Machine-learning estimates for materials that may not exist (not calculations)

| Compound | Functional | Interfacial energy [J m-2] |
|---|---|---|
| Hf5Si3 on Si(001), with segregated Ti | ML-r2SCAN | 0.72 |
| Hf5Si3 contact to Si(111), with Ir segregation | ML-r2SCAN | 0.36 |
| V2Ga5 contact to CdZnTe2(001) | ML-r2SCAN | 1.02 |
| GdSi contact to c-BN(110) | ML-r2SCAN | 2.85 |
| Ta2B on β-Ga2O3(010) | ML-r2SCAN | 1.33 |
| MoN on 6H-SiC(0001) | ML-r2SCAN | -2.72 |
| CoSn2 on Si(111), with segregated Be | ML-r2SCAN | 0.56 |
| SrSi contact to InP(001) | ML-r2SCAN | -0.57 |
| Nb3Pt on InP(110) | ML-r2SCAN | 0.43 |
| Y5Si3 contact to N-terminated diamond(110) | ML-r2SCAN | 4.42 |
| ZrAl3 contact to 3C-SiC(110) | ML-r2SCAN | 2.39 |
| RhBi contact to AlAs(110) | ML-r2SCAN | 0.55 |
| Pt3Te4 contact to Ge(110) | ML-r2SCAN | 0.36 |
| ZrGa contact to O-terminated diamond(001) | ML-r2SCAN | -4.83 |
| NbB2 contact to 6H-SiC(0001) | ML-r2SCAN | 1.38 |
| YRh5 contact to Si(111) | ML-r2SCAN | -3.35 |
| LaSn3 contact to SiGe(001) | ML-r2SCAN | 0.40 |
| ScPd contact to Si(111), with Se segregation | ML-r2SCAN | -0.14 |
| Nb2AlC contact to Ga2AsP(110) | ML-r2SCAN | 0.42 |
| Hf2Si contact to InP(001) | ML-r2SCAN | 0.16 |
| Zr2Ag contact to InAs(110) | ML-r2SCAN | -0.93 |
| Pd2B contact to AlGaN2(0001) | ML-r2SCAN | 1.29 |
| Ti2Pd on ZnTe(001) | ML-r2SCAN | 0.54 |
| Ni2In3 contact to Si(110) | ML-r2SCAN | 0.70 |
| Y5Sn3 contact to Si(111), with Er segregation | ML-r2SCAN | -0.09 |
| TaRu contact to BeTe(110) | ML-r2SCAN | 0.75 |
| YRh2 contact to ZnO(0001) | ML-r2SCAN | -3.07 |
| TiRu contact to SiGe(001) | ML-r2SCAN | 1.06 |
| Mo2S3 contact to β-Ga2O3(001) | ML-r2SCAN | 1.29 |
| TiRu on N-terminated diamond(111) | ML-r2SCAN | 4.08 |
| MgAu contact to InAs(110) | ML-r2SCAN | 0.57 |
| PtGa2 on GaP(001) | ML-r2SCAN | 1.03 |